Properties predicted by machine learning for real and hypothetical materials

ML-r²SCAN+rVV10 gives amorphous Nb52Zr48 oxide (remark: a learned potential made the glass) a mass density of 4.96 g/cm^3.

ML-DFT (r2SCAN) predicts that the (1 0 0) face of TaNa2C3 (#51) has a surface energy σ of 0.33 J/m².

ML-HSE06+SOC gives the Al0.5In0.5As–AlSb0.0625As0.9375 heterointerface on a (001) GaAs substrate (remark: this method failed a lab check) a conduction band lineup (AlAs0.9375Sb0.0625 measured from In0.5Al0.5As) of -0.02 eV.

ML-DFT (r2SCAN) gives Er3O4F (#63) a high-frequency dielectric constant ε∞ of 3.37.

ML-PBEsol+SOC predicts that La3V2Te7Pt (#61) has an intrinsic resistivity at 300 K of 189 μΩ-cm.

ML-r²SCAN with HSE06 band edges predicts that Be deposited on 4H-SiC (0001) (remark: this method failed a lab check) has a ΦBn of 0.93 eV.

ML-r²SCAN+rVV10 with HSE06 band edges predicts that tetragonal ZrO2 (001) with a SnO (001) overlayer has a valence band lineup (SnO measured from ZrO2) of 4.05 eV.

ML-DFT (r2SCAN) predicts that Sc3B2 (P4/mbm) has an intrinsic resistivity at 300 K of 72 μΩ-cm.

ML-r²SCAN with HSE06 band edges predicts that Sc_Si in ScAgSi2O6 (#15) (remark: further charges may be stable) has a transition level ε(0/−) measured from the VBM of 1.33 eV.

ML-DFT (r2SCAN) predicts that Sn3Ni4 (#166) has a formation energy of -0.15 eV/atom.

ML-r²SCAN+rVV10 with HSE06 band edges gives Se_i in CuSbSe2 (#62) (under the most favorable growth conditions for the defect) (remark: further charges may be stable) a formation energy (EF = Eg/2) of 1.96 eV.

ML-DFT (r2SCAN) predicts that the Na impurity in Al at T = 450 K has a ΔG_seg at grain boundaries of -0.84 eV.

ML-DFT (r2SCAN) gives Zn6Se5S (C2/m) (at 300 K) a lattice thermal conductivity without isotope scattering of 1.88 W m⁻¹ K⁻¹.

ML-DFT (r2SCAN) predicts that GaTlSi2O6 (#88) has a high-frequency dielectric constant ε∞ of 2.84.

ML-r²SCAN+rVV10 predicts that the (01-12) face of Bi2KNTe2 (#164) has an ionization energy of 4.48 eV.

ML-hybrid DFT (HSE06) predicts that PdSnGaDy3S7 (#164) (remark: 4f levels left out) has a predicted band-gap energy of 1.00 eV.

ML-hybrid DFT (HSE06) gives v_Li in Al2CuLiS4 (#36) (remark: further charges may be stable) a transition level ε(0/−) measured from the VBM of 0.37 eV.

ML-DFT (r2SCAN) predicts that GaSc3O6 (#36) has a high-frequency dielectric constant ε∞ of 4.36.

ML-r²SCAN with hybrid band edges predicts that an amorphous Sm0.8Zr0.2O1.6/4H-SiC stack (remark: a learned potential made the glass; this method failed a lab check; 4f levels left out) has a conduction-band offset ΔEc (Sm0.8Zr0.2O1.6 relative to 4H-SiC) of -0.09 eV.

ML-DFT (r2SCAN) predicts that AgPt6B3 (#8) has a compression modulus of 201 GPa.

ML-DFT (r2SCAN) predicts that TmLuO2(O2) (P21/m) has a high-frequency dielectric constant ε∞ of 3.94.

ML-r²SCAN+rVV10 with HSE06 band edges predicts that Pt3Sn (111) in contact with ScPO4 (100) has a ΦBn of 2.57 eV.

ML-r²SCAN+rVV10 predicts that AlBaP (#23) has a shear modulus of elasticity of 30.1 GPa.

ML-hybrid DFT (HSE06) gives Al on P's site in AlPO4 (Pnma) (remark: further charges may be stable) a transition level ε(+/0) measured from the VBM of 1.06 eV.